Surrogate-model predictions

film of lanthanum fluorosulfide (001) on uranium trioxide (100) by estimated r2SCAN+rVV10 -> W_sep 0.8 J m⁻²
Fd-3m Bi2Ir2O7(100) on I4/mmm MoSi2(001) by estimated r2SCAN+rVV10 -> W_sep 2.6 J m⁻²
film of Nb2Se(100) on monoclinic molybdenum ditelluride (001) by estimated r2SCAN+rVV10 -> W_sep 0.9 J m⁻²
film of titanium(0001) on Pb2OClF(010) by estimated r2SCAN+rVV10 (remark: this method failed a lab check: work of separation) -> W_sep 1.2 J m⁻²
film of hafnium carbide (100) on YMg(100) by estimated r2SCAN+rVV10 -> W_sep 2.2 J m⁻²
film of copper(100) on zinc monoarsenide (001) by estimated r2SCAN+rVV10 (remark: this method failed a lab check: work of separation) -> W_sep 1.8 J m⁻²
Cu3Au(111) on HfN(001) (rock salt structure) by estimated r2SCAN+rVV10 (remark: this method has passed no lab check, and failed one on pairs that react) -> W_sep 2.7 J m⁻²
W(110) on ReB2(10−10) (rhenium diboride structure) by estimated r2SCAN+rVV10 (remark: this method has passed no lab check, and failed one on pairs that react) -> W_sep 5.8 J m⁻²
film of zinc tin antimonide (100) on Cu2CdSiTe4(001) by estimated r2SCAN+rVV10 -> W_sep 0.5 J m⁻²
lanthanum(111)/Sr-terminated strontium hafnate (010) by estimated r2SCAN+rVV10 (remark: this method failed a lab check: a work of adhesion's change between two substrates) -> W_sep 1.3 J m⁻²
film of palladium(100) on gallium(III) selenide (010) by estimated r2SCAN+rVV10 (remark: this method failed a lab check: work of separation) -> W_sep 1.9 J m⁻²
film of magnesium chloride (0001) on CdZnTe2(100) [zincblende (110)] by estimated r2SCAN+rVV10 -> W_sep 0.2 J m⁻²